Machine-learning estimates, not calculations

ML-estimated HSE06 run on 4H-SiC (P63mc), Ag_Si-C_Si pair (remark: shallow levels aren't counted) finished: -1/-2 level, VBM-referenced = 1.73 eV
ML-estimated HSE06 run on alpha-Al2O3, K at an interstitial site next to one F atom in place of a host O atom (remark: shallow levels aren't counted) finished: 0/-2 thermodynamic level (from VBM) = 7.75 eV
ML-estimated HSE06 run on polar orthorhombic HfO2, complex of a Li atom occupying a Hf site and a Cr_i interstitial (remark: shallow levels aren't counted) finished: transition level above valence band (0/-1) = 3.05 eV
ML-estimated HSE06 run on wurtzite AlN (P63mc), extra, interstitial C atom next to interstitial H (remark: shallow levels aren't counted) finished: transition level for -1/-3 relative to the VBM = 5.03 eV